an ML model of a dielectric-dependent hybrid with spin–orbit coupling predicts that LaGa0.25In0.75O3/SrZrO3 on CaZrO3(001) (remark: this method failed a lab check) has a valence-band offset (first layer minus the second layer) of 0.72 eV. an ML model of a dielectric-dependent hybrid with spin–orbit coupling gives β-Al1.5Ga0.5O3/β-Al1.5In0.5O3 on β-Al1.5In0.5O3(001) (remark: this method failed a lab check) a valence-band offset (first layer minus the second layer) of -0.04 eV. an ML model of a dielectric-dependent hybrid with spin–orbit coupling predicts that the junction between β-Al0.25In0.5Ga1.25O3 and β-In0.25Al0.75GaO3 on β-Ga2O3(001) (remark: this method failed a lab check) has a valence-band offset (first layer minus the second layer) of 0.22 eV. an ML model of a dielectric-dependent hybrid with spin–orbit coupling gives β-In0.5Ga1.5O3/β-Al0.25In0.5Ga1.25O3 on β-Y0.75Ga1.25O3(010) (remark: this method failed a lab check) a valence-band offset (first layer minus the second layer) of -0.10 eV. an ML model of a dielectric-dependent hybrid with spin–orbit coupling predicts that the junction between β-Al1.25In0.25Ga0.5O3 and β-Ga0.75Al1.25O3 on β-In0.25Ga1.75O3(010) (remark: this method failed a lab check) has a valence-band offset (first layer minus the second layer) of -0.08 eV. an ML model of a dielectric-dependent hybrid with spin–orbit coupling predicts that BaHf0.75Ti0.25O3/LaAl0.5Lu0.5O3 on BiInO3(001) (remark: this method failed a lab check) has a valence-band offset (first layer minus the second layer) of -0.37 eV. an ML model of a dielectric-dependent hybrid with spin–orbit coupling gives the junction between YScO3 and Pb0.5Ca0.5HfO3 on PbTiO3(001) (remark: this method failed a lab check) a valence-band offset (first layer minus the second layer) of -1.02 eV. an ML model of a dielectric-dependent hybrid with spin–orbit coupling predicts that β-In0.25Ga1.75O3/β-AlGaO3 on β-AlIn0.25Ga0.75O3(−201) (remark: this method failed a lab check) has a valence-band offset (first layer minus the second layer) of 0.34 eV. an ML model of a dielectric-dependent hybrid with spin–orbit coupling predicts that the junction between SrGeO3 and Y0.5La0.5ScO3 on K0.5Ag0.5TaO3(001) (remark: this method failed a lab check) has a valence-band offset (first layer minus the second layer) of 0.05 eV. an ML model of a dielectric-dependent hybrid with spin–orbit coupling gives the junction between BiAlO3 and Ag0.5Na0.5SbO3 on SrTiO3(001) (remark: this method failed a lab check) a valence-band offset (first layer minus the second layer) of -0.06 eV. an ML model of a dielectric-dependent hybrid with spin–orbit coupling gives the junction between Ca0.5Ba0.5TiO3 and PbGe0.5Ti0.5O3 on Sr0.5Ca0.5HfO3(001) (remark: this method failed a lab check) a valence-band offset (first layer minus the second layer) of -0.75 eV. an ML model of a dielectric-dependent hybrid with spin–orbit coupling gives BaTiO3/KTa0.5Nb0.5O3 on PbHfO3(001) (remark: this method failed a lab check) a valence-band offset (first layer minus the second layer) of 0.18 eV. an ML model of a dielectric-dependent hybrid with spin–orbit coupling predicts that the junction between β-Al0.75In0.5Ga0.75O3 and β-Ga1.75In0.25O3 on β-In0.25Ga1.75O3(001) (remark: this method failed a lab check) has a valence-band offset (first layer minus the second layer) of 0.04 eV. an ML model of a dielectric-dependent hybrid with spin–orbit coupling gives the junction between Bi0.5Y0.5ScO3 and KNbO3 on K0.5Ag0.5NbO3(001) (remark: this method failed a lab check) a valence-band offset (first layer minus the second layer) of 0.83 eV. an ML model of a dielectric-dependent hybrid with spin–orbit coupling predicts that the junction between Bi0.5La0.5ScO3 and BaSnO3 on SrTiO3(001) (remark: this method failed a lab check) has a valence-band offset (first layer minus the second layer) of 1.73 eV. an ML model of a dielectric-dependent hybrid with spin–orbit coupling gives La0.5Bi0.5InO3/Ba0.5Sr0.5ZrO3 on SrHf0.5Sn0.5O3(001) (remark: this method failed a lab check) a valence-band offset (first layer minus the second layer) of 1.09 eV. an ML model of a dielectric-dependent hybrid with spin–orbit coupling gives the junction between SrSn0.5Zr0.5O3 and BaSnO3 on KNbO3(001) (remark: this method failed a lab check) a valence-band offset (first layer minus the second layer) of -0.04 eV. an ML model of a dielectric-dependent hybrid with spin–orbit coupling gives the junction between β-Ga0.75Al1.25O3 and β-Ga1.75In0.25O3 on β-AlGaO3(001) (remark: this method failed a lab check) a valence-band offset (first layer minus the second layer) of -0.28 eV. an ML model of a dielectric-dependent hybrid with spin–orbit coupling predicts that NaNbO3/SrTiO3 on LaAlO3(001) (remark: this method failed a lab check) has a valence-band offset (first layer minus the second layer) of -0.38 eV. an ML model of a dielectric-dependent hybrid with spin–orbit coupling gives the junction between β-AlGaO3 and β-Ga2O3 on β-In0.25Ga1.75O3(010) (remark: this method failed a lab check) a valence-band offset (first layer minus the second layer) of -0.01 eV. an ML model of a dielectric-dependent hybrid with spin–orbit coupling gives the junction between KTaO3 and KNb0.75Ta0.25O3 on LaAl0.25Sc0.75O3(001) (remark: this method failed a lab check) a valence-band offset (first layer minus the second layer) of -0.16 eV. an ML model of a dielectric-dependent hybrid with spin–orbit coupling gives the junction between Sr0.5Pb0.5Ti0.75Ge0.25O3 and SrTiO3 on KNbO3(001) (remark: this method failed a lab check) a valence-band offset (first layer minus the second layer) of 0.58 eV. an ML model of a dielectric-dependent hybrid with spin–orbit coupling gives the junction between KTaO3 and LaSc0.5Al0.5O3 on KTa0.75Nb0.25O3(001) (remark: this method failed a lab check) a valence-band offset (first layer minus the second layer) of -0.07 eV. an ML model of a dielectric-dependent hybrid with spin–orbit coupling gives the junction between β-AlGa0.5In0.5O3 and β-In0.5Al0.5GaO3 on β-In0.25Ga1.75O3(−201) (remark: this method failed a lab check) a valence-band offset (first layer minus the second layer) of -0.20 eV. an ML model of a dielectric-dependent hybrid with spin–orbit coupling predicts that the junction between β-AlGaO3 and β-Ga1.75In0.25O3 on β-Al0.5Ga1.5O3(010) (remark: this method failed a lab check) has a valence-band offset (first layer minus the second layer) of 0.00 eV. an ML model of a dielectric-dependent hybrid with spin–orbit coupling predicts that BiGaO3/KTa0.75Nb0.25O3 on Ca0.5Pb0.5Zr0.5Ge0.5O3(001) (remark: this method failed a lab check) has a valence-band offset (first layer minus the second layer) of 0.89 eV. an ML model of a dielectric-dependent hybrid with spin–orbit coupling gives the junction between NaSbO3 and K0.5Ag0.5Nb0.75Sb0.25O3 on Ba0.5Pb0.5HfO3(001) (remark: this method failed a lab check) a valence-band offset (first layer minus the second layer) of -0.40 eV. an ML model of a dielectric-dependent hybrid with spin–orbit coupling predicts that the junction between KTaO3 and Bi0.5Y0.5ScO3 on SrTiO3(001) (remark: this method failed a lab check) has a valence-band offset (first layer minus the second layer) of -1.21 eV. an ML model of a dielectric-dependent hybrid with spin–orbit coupling predicts that β-AlIn0.25Ga0.75O3/β-Ga2S3 on β-Al0.25Ga1.75O3(−201) (remark: this method failed a lab check) has a valence-band offset (first layer minus the second layer) of -0.12 eV. an ML model of a dielectric-dependent hybrid with spin–orbit coupling predicts that SrSnO3/BaTi0.25Ge0.75O3 on Sr0.5Pb0.5Hf0.5Sn0.5O3(001) (remark: this method failed a lab check) has a valence-band offset (first layer minus the second layer) of -0.85 eV. an ML model of a dielectric-dependent hybrid with spin–orbit coupling gives the junction between CaTi0.75Hf0.25O3 and SrZrO3 on Ca0.5Pb0.5Zr0.5Ge0.5O3(001) (remark: this method failed a lab check) a valence-band offset (first layer minus the second layer) of 0.48 eV. an ML model of a dielectric-dependent hybrid with spin–orbit coupling gives the junction between Ca0.5Sr0.5HfO3 and Ba0.5Pb0.5Hf0.25Ti0.75O3 on AgNbO3(001) (remark: this method failed a lab check) a valence-band offset (first layer minus the second layer) of -1.21 eV.